Estimated by a model fitted to DFT

| Crystal | Functional | Remark | Work of separation [J m-2] |
|---|---|---|---|
| tetragonal Ba3SiO5(112)/TiO2(101) (I41/amd) interface | ML-predicted r2SCAN+rVV10 | - | 0.96 |
| hexagonal InN(10-10)/cubic Cu2O(111) interface | ML-predicted r2SCAN+rVV10 | - | 1.75 |
| P63/mmc Ti3AlC2(0001) on C2/m TaSb2(10-1) | ML-predicted r2SCAN+rVV10 | - | 2.7 |
| I4/mmm Pt2Si(100) on Fm-3m Ir(100) | ML-predicted r2SCAN+rVV10 | - | 4.22 |
| hexagonal Tm(0001)/cubic LaRu2(111) interface | ML-predicted r2SCAN+rVV10 | - | 2.89 |
| orthorhombic PbO(100)/tetragonal MgF2(110) interface | ML-predicted r2SCAN+rVV10 | - | 0.27 |
| Pnma Nb2C(100) on Cmc21 Rb2S3(110) | ML-predicted r2SCAN+rVV10 | this method failed a lab check: work of separation | 1.68 |
| cubic V3Sb(111)/tetragonal TbPO4(100) interface | ML-predicted r2SCAN+rVV10 | this method failed a lab check: work of separation | 1.72 |
| cubic PrH2(111)/monoclinic TaSb2(001) interface | ML-predicted r2SCAN+rVV10 | - | 2.1 |
| tetragonal La2BiO2(101)/cubic CoAl(100) interface | ML-predicted r2SCAN+rVV10 | - | 2.68 |
| Pm-3m Fe4N(110) on Ia-3 Gd2O3(110) | ML-predicted r2SCAN+rVV10 | this method failed a lab check: work of separation | 2.52 |
| cubic ScAl3(110)/hexagonal SrPd5(10-10) interface | ML-predicted r2SCAN+rVV10 | - | 4.35 |
| trigonal HfTe2(0001)/orthorhombic Ag3AsS4(010) interface | ML-predicted r2SCAN+rVV10 | this method failed a lab check: work of separation | 0.33 |
| I4/mmm Sr2TiO4(001) on P4/nmm NdSF(001) | ML-predicted r2SCAN+rVV10 | - | 0.93 |
| orthorhombic SrNbO3(010)/tetragonal WSi2(001) interface | ML-predicted r2SCAN+rVV10 | - | 2.07 |
| cubic InTe(111)/cubic LiZn(111) interface | ML-predicted r2SCAN+rVV10 | - | 1.4 |
| tetragonal LaCuOS(102)/cubic ZnSe(100) interface | ML-predicted r2SCAN+rVV10 | - | 0.87 |
| orthorhombic Zr2Se(100)/rhombohedral KTbS2(0001) interface | ML-predicted r2SCAN+rVV10 | this method failed a lab check: work of separation | 0.28 |
| orthorhombic Co2Si(100)/trigonal SiO2(10-11) interface | ML-predicted r2SCAN+rVV10 | this method failed a lab check: work of separation | 2.21 |
| tetragonal AgInS2(110)/cubic ZrOS(110) interface | ML-predicted r2SCAN+rVV10 | - | 1.16 |
| hexagonal TaGe2(10-11)/tetragonal NbIr(101) interface | ML-predicted r2SCAN+rVV10 | - | 3.55 |
| hexagonal Er(10-11)/cubic Nb(110) interface | ML-predicted r2SCAN+rVV10 | - | 3.1 |
| Sn(100) on GeO2(110) (rutile structure) | ML-predicted r2SCAN+rVV10 | this method failed a lab check: a work of adhesion's change between two substrates | 0.74 |
| cubic Bi2Sn2O7(110)/trigonal Te(10-10) interface | ML-predicted r2SCAN+rVV10 | - | 0.25 |